Estimated by a model fitted to DFT

At the surrogate r²SCAN+rVV10 level, pyrite-type PdAs2(100) on cubic YZn(110) shows a work of separation of 2.57 J m-2. According to surrogate r²SCAN+rVV10, Rh(001) on top of LaOCl(001) (remark: this method failed a lab check: a work of adhesion's change between two substrates) has a work of separation of 0.89 J m-2. At the surrogate r²SCAN+rVV10 level, monoclinic Ta6S(001) on orthorhombic TiGe2(010) shows a work of separation of 3.99 J m-2. According to surrogate r²SCAN+rVV10, MAX-phase Ti2GaN(10-11) on hexagonal NbB2(0001) has a work of separation of 4.2 J m-2. According to surrogate r²SCAN+rVV10, Ru(0001) on top of CdF2(110) (remark: this method failed a lab check: a work of adhesion's change between two substrates) has a work of separation of 1.41 J m-2. According to surrogate r²SCAN+rVV10, cubic ZrRh3(110) on cubic V3Sb(110) has a work of separation of 6.19 J m-2. According to surrogate r²SCAN+rVV10, orthorhombic YGe(001) on hexagonal V2AlC(10-10) has a work of separation of 1.59 J m-2. At the surrogate r²SCAN+rVV10 level, α-Th(111) on tetragonal MgF2(100) (remark: this method failed a lab check: work of separation) shows a work of separation of 0.7 J m-2. According to surrogate r²SCAN+rVV10, Im-3m Fe(110) on I4/mcm Zr2Ni(211) has a work of separation of 4.43 J m-2. At the surrogate r²SCAN+rVV10 level, Fd-3m C(111) on Fd-3m ZnRh2O4(110) shows a work of separation of 1.34 J m-2. According to surrogate r²SCAN+rVV10, monoclinic CuAl(11-2) on orthorhombic ScSi(111) has a work of separation of 2.45 J m-2. At the surrogate r²SCAN+rVV10 level, L12 CuAu3(100) on monoclinic Co2Al9(001) shows a work of separation of 3.32 J m-2.